## C5 Ho2 Mn5 [P4/mbm, No. 127]
ML-PBEsol results
resistivity at 300 K: 104 μΩ cm

## Fr6Cs2InBTe8 [P21]
ML-r²SCAN+rVV10 results
predicted band gap: 1.41 eV

## Y6Ho5In3IrAu [C2/m], (010) surface
ML-r²SCAN results
surface energy: 1.19 J/m²

## In0.1875Ga0.8125As/GaAs0.125P0.875 on GaP(110)
ML-HSE06+SOC results
remark: this method failed a lab check
hole barrier from the first layer into the second: 0.78 eV